Estimated by a model fitted to DFT

Formula & Space group & System & Theory & Remark & Result \\
\hline
monoclinic HfO2 & - & Ta-Ti pair (Ta_Hf–Ti_Hf) & surrogate HSE06 hybrid DFT & shallow levels aren't counted & charge-state transition level (-/2-) referenced to the VBM 5.28 eV \\
Al2O3 & R-3c & vacancy-mediated W diffusion on the Al sublattice, corundum, charge state 0 & ML-r2SCAN meta-GGA & - & migration barrier 3.01 eV \\
In2O3 & Ia-3 & Ba migration by the vacancy mechanism, bixbyite, on In's site, paired with a vacancy of In, charge -4 & surrogate HSE06 hybrid DFT & - & migration barrier 2.42 eV \\
CdTe & - & Mg-Ni pair (Mg_Cd–Ni_i) & ML-HSE06 hybrid DFT & - & binding energy E_b (energy cost of separating the pair) for Fermi energy at mid-gap 0.13 eV \\
InGaZnO4 & P2/m & N on O's site next to Y on Zn's site, an ordered alloy & estimated HSE06 hybrid DFT & shallow levels aren't counted & charge-state transition level (6+/5+) referenced to the VBM 0.14 eV \\
4H-SiC & - & Sn-Cu pair (Sn_C–Cu_i) & estimated HSE06 hybrid DFT & - & binding energy E_b (energy cost of separating the pair) for Sn_C• + Cu_i• ⇌ (Sn_C-Cu_i)•• 0.04 eV \\
cubic BAs & F-43m & vacancy of B next to interstitial Fe & ML-predicted HSE06 hybrid DFT & shallow levels aren't counted & charge-state transition level (+/0) referenced to the VBM 0.14 eV \\
β-Ga2O3 & C2/m & Nb on Ga's site next to a vacancy of Ga & estimated HSE06 hybrid DFT & - & binding energy E_b (energy cost of separating the pair) for Fermi level at the host's own trapped hole's level -0.76 eV \\
Y2O3 & Ia-3 & S migration by the vacancy mechanism, bixbyite, on O's site, paired with a vacancy of O, charge 0 & ML-r2SCAN meta-GGA & - & migration barrier 2.8 eV \\
GaAs & - & La-O pair (La_Ga–O_As) & ML-estimated HSE06 hybrid DFT & - & binding energy E_b (energy cost of separating the pair) for La_Ga× + O_As• ⇌ (La_Ga-O_As)• 1.07 eV \\
argutite (GeO2) & - & Cu-In pair (Cu_Ge–In_Ge) & estimated HSE06 hybrid DFT & - & binding energy E_b (energy cost of separating the pair) for Fermi energy at mid-gap -0.41 eV \\
ZnO & - & Ag-Ge pair (Ag_Zn–Ge_Zn) & surrogate HSE06 hybrid DFT & shallow levels aren't counted & charge-state transition level (2+/+) referenced to the VBM 0.35 eV \\
cubic Sc2O3 & Ia-3 & Hf-Y pair (Hf_Sc–Y_Sc) & ML-HSE06 hybrid DFT & shallow levels aren't counted & charge-state transition level (+/-) referenced to the VBM 5.18 eV \\
CaF2 & Fm-3m & diffusion of interstitial Lu, fluorite-type, charge state +3 & estimated r2SCAN meta-GGA & - & migration barrier 2.93 eV \\
rhombohedral LaAlO3 & R-3c & B-vacancy pair (B_La–v_Al) & ML-predicted HSE06 hybrid DFT & - & binding energy E_b (energy cost of separating the pair) for B_La× + v_Al• ⇌ (B_La-v_Al)• 1.06 eV \\
GaN & - & N-F pair (N_Ga–F_i) & estimated HSE06 hybrid DFT & - & binding energy E_b (energy cost of separating the pair) for Fermi energy at mid-gap 1.86 eV \\